compound & theory & remark & estimated optical band gap E$_g$ from the Tauc plot [eV] \\
\hline
a-Te-As-Ge (17 at.% As and 5 at.% Ge, balance Te) & ML-r2SCAN with HSE06's shift & a learned potential made the glass; this method failed a lab check & 0.6 \\